Rough figures, taken from calculations and perturbed at random.

The approximate HSE06 binding energy of the complex (N_S⁻¹ + Se_S⁰ ⇌ (N_S-Se_S)⁻¹, energy released on pairing) for a Se-on-S substitution neighboring a N-on-S substitution (Se_S–N_S) in 2H-MoS2 (P63/mmc) (remark: N_S–Se_S(-1) has its parts in two layers) is about -0.28 eV.
At the approximate r2SCAN level, the binding energy of the complex (Ga_Al⁰ + Zn_Al⁰ ⇌ (Ga_Al-Zn_Al)⁰, energy released on pairing) for a Zn-on-Al substitution neighboring a Ga-on-Al substitution (Zn_Al–Ga_Al) in α-Al2O3 (R-3c) is about -0.12 eV.
Within the approximate HSE06 approximation, the binding energy of the complex (C_Ga⁺¹ + F_N⁰ + e⁻ ⇌ (C_Ga-F_N)⁰, energy released on pairing) for a F-on-N substitution neighboring a C-on-Ga substitution (F_N–C_Ga) in gallium nitride (GaN) takes the value 1.7 eV.
For the H interstitial neighboring a Si-on-As substitution (H_i–Si_As) in zinc-blende BAs, the binding energy of the complex (E_F at the CBM, energy released on pairing) expected from approximate HSE06 is about -0.4 eV.
We report the approximate HSE06 binding energy of the complex (Ti_Mg⁺¹ + H_i⁺¹ ⇌ (Ti_Mg-H_i)⁺², energy released on pairing) for Ti on Mg's site next to interstitial H in MgO (Fm-3m) as -0.58 eV.
Result for the O vacancy neighboring a F-on-O substitution (V_O–F_O) in bromellite (BeO), approximate HSE06 level, binding energy of the complex (F_O⁺¹ + V_O⁺² ⇌ (F_O-V_O)⁺³, energy released on pairing): about -1.2 eV.
As for Li on Zn's site next to Sn on In's site in InGaZnO4 (P2/m, an ordered alloy), the binding energy of the complex (Li_Zn⁺¹ + Sn_In⁺¹ ⇌ (Li_Zn-Sn_In)⁺², energy released on pairing) with approximate HSE06 comes out at about -0.24 eV.
Next is the H interstitial neighboring Bi at a substitutional site (H_i–Bi_Ge) in Ge, where approximate HSE06 puts the binding energy of the complex (Bi_Ge⁺¹ + H_i⁻¹ ⇌ (Bi_Ge-H_i)⁰, energy released on pairing) at about 1.41 eV.
The approximate PBE0 binding energy of the complex (C_N⁰ + V_N⁺² ⇌ (C_N-V_N)⁺², energy released on pairing) for C on N's site next to a vacancy of N in wurtzite AlN (P63mc) is 1.5 eV.
Checked the approximate HSE06 binding energy of the complex (E_F at the CBM, energy released on pairing) for S at a substitutional site neighboring As at a substitutional site (S_Si–As_Si) in Si and got 1.2 eV.
If you need the binding energy of the complex (Al_Y⁰ + F_O⁺¹ ⇌ (Al_Y-F_O)⁺¹, energy released on pairing) for a F-on-O substitution neighboring an Al-on-Y substitution (F_O–Al_Y) in cubic Y2O3 (Ia-3), approximate PBE0 gives about 0.4 eV.
Property: binding energy of the complex (Ti_Hf⁻¹ + Y_Hf⁻¹ ⇌ (Ti_Hf-Y_Hf)⁻², energy released on pairing); system: an Y-on-Hf substitution neighboring a Ti-on-Hf substitution (Y_Hf–Ti_Hf) in ordered Hf0.5Zr0.5O2 (Pc, alloy with ordered site occupancy); approximate r2SCAN value: -0.42 eV.
